| Crystal | Space group | Case | Method | Remark | Result |
|---|---|---|---|---|---|
| Ge2W3O12 | Cmm2 | (100) surface | ML-r²SCAN | - | r²SCAN adsorption energy of O 0.99 eV |
| amorphous As9Ga13Se52S26 | - | - | ML-r2SCAN+D3 | a learned potential made the glass | estimated band gap E$_g$ excluding band-tail states 1.42 eV |